Machine-learning estimates, not calculations

1. P63/mmc PtSn(10-11) on I4/mmm MoSi2(101): ML-r2SCAN+rVV10 work of separation 2.73 J/m²
2. F-43m LiZnP(110) on P4/nmm BaZrN2(001): ML-r2SCAN+rVV10 work of separation 0.72 J/m²
3. P4/nmm CaHCl(001) on P4/nmm CaHBr(001): ML-r2SCAN+rVV10 work of separation 0.39 J/m²
4. cubic Sc₃InN(100) on a cubic SnF₃(100) substrate: ML-r2SCAN+rVV10 (remark: this method failed a lab check: work of separation) work of separation 3.87 J/m²
5. Fd-3m LaRu2(111) on Cmce KO(111): ML-r2SCAN+rVV10 (remark: this method failed a lab check: work of separation) work of separation 1.48 J/m²
6. Sb(0001) on Bi2O3(010) (bismite structure): ML-r2SCAN+rVV10 (remark: this method failed a lab check: a work of adhesion's change between two substrates) work of separation 0.27 J/m²
7. hexagonal Hf(101̄1) on a rhombohedral LaCuO₂(011̄2) substrate: ML-r2SCAN+rVV10 (remark: this method failed a lab check: work of separation) work of separation 2.79 J/m²
8. rhombohedral TlSbTe₂(101̄4) on a GaSe(0001) (P6₃/mmc) substrate: ML-r2SCAN+rVV10 work of separation 0.27 J/m²
9. rhombohedral TlBiTe₂(011̄2) on a tetragonal GeO₂(100) substrate: ML-r2SCAN+rVV10 work of separation 0.52 J/m²
10. P6/mmm YGa2(10-11) on Pnma CaH2(011): ML-r2SCAN+rVV10 (remark: this method failed a lab check: work of separation) work of separation 1.28 J/m²
11. orthorhombic AuSn₄(001) on a face-centered cubic Al(110) substrate: ML-r2SCAN+rVV10 work of separation 1.22 J/m²
12. Im-3m Nb(100) on Pbca ZnAs(100): ML-r2SCAN+rVV10 (remark: this method failed a lab check: work of separation) work of separation 3.33 J/m²
13. cubic BeS(110) on a tetragonal BaO₂(001) substrate: ML-r2SCAN+rVV10 work of separation 0.44 J/m²
14. P63/mmc Tm(10-11) on F-43m TmNiSb(110): ML-r2SCAN+rVV10 (remark: this method failed a lab check: work of separation) work of separation 2.48 J/m²
15. cubic GaAs(110) on a rhombohedral MoS₂(0001) substrate: ML-r2SCAN+rVV10 work of separation 0.26 J/m²
16. Cr(110)/BeO(101̄0) stack: ML-r2SCAN+rVV10 (remark: this method failed a lab check: a work of adhesion's change between two substrates) work of separation 1.4 J/m²